These calculated values have been blurred a little, so none is exact

compound  space group  system  theory  result
α-quartz GeO2  -  N diffusing interstitially, q=-1  approximate r2SCAN meta-GGA  migration barrier (in all three dimensions) 1.28 eV
TiSi2  Fddd  Al migration by the vacancy mechanism, C54, on Ti's site, paired with a vacancy of Ti  approximate r2SCAN meta-GGA  migration barrier (within the (0 0 1) plane) 3.73 eV
zinc-blende ZnTe  -  Ag diffusing interstitially, q=+1  approximate r2SCAN meta-GGA  migration barrier (in all three dimensions) 0.34 eV
rhombohedral YOF  -  Zn diffusing interstitially, q=0  approximate r2SCAN meta-GGA  migration barrier (within the (0 0 1) plane) 0.93 eV